Machine-learning estimates for materials that may not exist:

| crystal | space group | functional | absorptance averaged over the solar spectrum in the opaque limit [%] |
|---|---|---|---|
| GeIr<sub>2</sub>NiPdSi | P-62m | ML-r2SCAN | 44.2 |
| Ga<sub>6</sub>Pd<sub>5</sub>Sn | Immm | ML-r2SCAN | 29.9 |
| AuMg<sub>8</sub>Pd<sub>2</sub> | C2/m | ML-r2SCAN | 19.9 |
| BaMgScZn | F-43m | ML-r2SCAN | 42.9 |
| Au<sub>12</sub>Cu<sub>5</sub>Y<sub>9</sub>Zn<sub>4</sub> | Immm | ML-r2SCAN | 34.3 |
| AuFe<sub>2</sub>Mg | Cm | ML-r2SCAN | 36.2 |
| Ca<sub>2</sub>InSi | P2<sub>1</sub>/m | ML-r2SCAN | 55.5 |
| CLa<sub>4</sub>Te | C2/c | ML-r2SCAN | 50.0 |
| Ag4Al3Ga | P4/mmm | ML-r2SCAN | 19.3 |
| Al<sub>7</sub>Co<sub>2</sub>Sc<sub>6</sub>Zn<sub>2</sub> | Cmcm | ML-r2SCAN | 41.3 |
| Te<sub>4</sub>Ti<sub>2</sub>Y | Cmcm | ML-r2SCAN | 63.2 |
| Ge<sub>2</sub>SnTe<sub>3</sub>Y<sub>6</sub> | Fmm2 | ML-r2SCAN+rVV10 | 60.1 |